MgSbO2Cl (P21/m)
functional: ML-DFT-HSE06
estimated minimum vertical band gap in the presence of SOC: 4.66 eV

BaUSn2O8 (P21/c)
functional: ML-DFT-r2SCAN
estimated minimum vertical band gap in the presence of SOC: 2.10 eV

CaSi4O9 (C2, No. 5)
functional: ML-GW (G0W0@r2SCAN)
estimated minimum vertical band gap in the presence of SOC: 8.50 eV

NaCa2IO6 (P21/c, No. 14)
functional: ML-DFT-HSE06
estimated minimum vertical band gap in the presence of SOC: 5.12 eV

LiMg2IO6 (P21/c, No. 14)
functional: ML-DFT-r2SCAN
estimated minimum vertical band gap in the presence of SOC: 3.67 eV

SbCl2F5 (P-1, No. 2)
functional: ML-r2SCAN+rVV10
estimated minimum vertical band gap in the presence of SOC: 2.08 eV

BaYSe2F (P4/mmm, No. 123)
functional: ML-r2SCAN+rVV10
estimated minimum vertical band gap in the presence of SOC: 1.96 eV

ordered K0.75Na0.25I (Cmmm, No. 65)
functional: ML-DFT-HSE06
estimated minimum vertical band gap in the presence of SOC: 4.54 eV

SrTiTePdO6 (Pmc21)
functional: ML-DFT-HSE06
estimated minimum vertical band gap in the presence of SOC: 2.33 eV

SbAg2F5 (P-1, No. 2)
functional: ML-DFT-HSE06
estimated minimum vertical band gap in the presence of SOC: 3.75 eV

Na2Cd2TeO6 (C2/m, No. 12)
functional: ML-DFT-HSE06
estimated minimum vertical band gap in the presence of SOC: 3.23 eV

CsTlAg6Te4 (C2/m, No. 12)
functional: ML-DFT-r2SCAN
estimated minimum vertical band gap in the presence of SOC: 0.43 eV

RbKCeF6 (P-31c, No. 163)
functional: ML-DFT-r2SCAN
estimated minimum vertical band gap in the presence of SOC: 3.34 eV

Cs3PbZn2F9 (P-3m1, No. 164)
functional: ML-DFT-HSE06
estimated minimum vertical band gap in the presence of SOC: 5.68 eV

K2BiF5 (Pnma)
functional: ML-DFT-HSE06
estimated minimum vertical band gap in the presence of SOC: 5.58 eV

AcLiTeS (Pc, No. 7)
functional: ML-r2SCAN+rVV10
estimated minimum vertical band gap in the presence of SOC: 2.01 eV

Sr2Ca(AsO4)2 (R-3m, No. 166)
functional: ML-DFT-r2SCAN
estimated minimum vertical band gap in the presence of SOC: 5.03 eV

Cs4Li3Th4AgS12 (Cm, No. 8)
functional: ML-r2SCAN+rVV10
estimated minimum vertical band gap in the presence of SOC: 2.27 eV

Sr2UO5 (P21/c, No. 14)
functional: ML-DFT-r2SCAN
estimated minimum vertical band gap in the presence of SOC: 2.07 eV

RbTl2MoI3O12 (C2/c, No. 15)
functional: ML-DFT-r2SCAN
estimated minimum vertical band gap in the presence of SOC: 2.74 eV

K2CaTa2O7 (I4/mmm)
functional: ML-DFT-r2SCAN
estimated minimum vertical band gap in the presence of SOC: 3.03 eV

O8H7CuClAs3 (P-1)
functional: ML-DFT-HSE06
estimated minimum vertical band gap in the presence of SOC: 3.78 eV

Na3Ca2PaTe6 (C2/m, No. 12)
functional: ML-DFT-HSE06
estimated minimum vertical band gap in the presence of SOC: 1.95 eV

Ag2U3Re4O18 (Pca21, No. 29)
functional: ML-DFT-r2SCAN
estimated minimum vertical band gap in the presence of SOC: 0.42 eV